* InGaAs (In content 37.5%)–In0.6875Ga0.3125As0.5625P0.4375 heterointerface (substrate: GaAs0.8125Sb0.1875(001)): ML-HSE06 + spin-orbit coupling (remark: this method failed a lab check) conduction band lineup (In0.6875Ga0.3125As0.5625P0.4375 measured from In0.375Ga0.625As) 0.1 eV
* RbBa2VO5 [I4/mcm]: ML-r2SCAN meta-GGA high-frequency dielectric constant ε_∞ (r2SCAN) 3.7
* (100) Ni3La4O9 surface [C2/m]: ML-r2SCAN meta-GGA surface energy 1.1 J/m²
* YPdPt6Al4 [I-4m2]: ML-r2SCAN meta-GGA K_0 182 GPa
* a-SiO2 with a Rh3Mo metal gate: ML-r2SCAN meta-GGA (remark: a learned potential made the glass; this method failed a lab check) eWF 4.5 eV
* elemental ruthenium [P6_3/mmc], dilute Ca impurity: ML-r2SCAN meta-GGA impurity solution energy relative to its pure element 2.9 eV
* ScTi6InTe7 [Cm]: ML-r2SCAN meta-GGA estimated bandgap energy 0.0 eV
* Mg2NbN3 [Ccc2], V_N: ML-HSE06 hybrid DFT (remark: further charges may be stable) (0/−) level relative to the valence band maximum 3.3 eV
* Mn3(SCN)2S2 [C2/m]: ML-r2SCAN meta-GGA ΔH_f -0.4 eV per atom
* 58Ta2O5·30Nb2O5·12Y2O3 glass: ML-r²SCAN+rVV10 (remark: a learned potential made the glass) density ρ 6.3 g cm⁻³
* In4P6N12S [Cm]: ML-r2SCAN meta-GGA static dielectric constant κ 15
* Fm-3m ScS(100) on P-3m1 BaMg2P2(10-11): ML-r²SCAN+rVV10 with HSE06 band edges (remark: this method failed a lab check) barrier height Φ_Bn 0.1 eV
* a-SiO2 with a Ca3Au metal gate: ML-r2SCAN meta-GGA (remark: a learned potential made the glass) work of separation with slabs frozen at the interface geometry 2.7 J/m²
* 55Al2O3·45ZnO glass: ML-r²SCAN with HSE06's shift (remark: a learned potential made the glass; this method failed a lab check) estimated Tauc gap 4.2 eV
* ScSb(100)/BaSi2O5(100): ML-r²SCAN+rVV10 with HSE06 band edges (remark: this method failed a lab check) barrier height Φ_Bn 3.5 eV
* Gd2Ni2O5 [Cmcm]: ML-r²SCAN+U shear elastic modulus 65 GPa
* Ga2SbS4 [I4/m]: ML-r²SCAN+rVV10 shear elastic modulus 22 GPa
* GaSb(111)A with a Ba3V2O8(0001) overlayer: ML-r²SCAN+rVV10 with HSE06 band edges valence band lineup (Ba3V2O8 measured from GaSb) -4.0 eV
* (110) Ca2La2O5 surface [Cmce]: ML-r²SCAN+rVV10 ionization potential (IP) 4.6 eV
* IrPt3Si4 [P2_1/m]: ML-r2SCAN meta-GGA electrical resistivity at 300 K 32 μΩ-cm
* Pmmn Ag3Sn(001) on I4/mcm TlInTe2(100): ML-r²SCAN+rVV10 with HSE06 band edges (remark: this method failed a lab check) barrier height Φ_Bn 0.0 eV
* a-HfSiO4 with a crystalline Zr3Be metal gate: ML-r2SCAN meta-GGA (remark: a learned potential made the glass) work of separation with slabs frozen at the interface geometry 3.1 J/m²
* LaSnNbSe5 [C2/c]: ML-r²SCAN+rVV10 ΔH_f -1.1 eV per atom
* (111) Tc2MoIr surface [P4_2/mmc]: ML-r2SCAN meta-GGA work function φ 4.4 eV